HgRu2Ir2Al3 [Ibam] by ML-r2SCAN+rVV10 => elastic shear modulus 91 GPa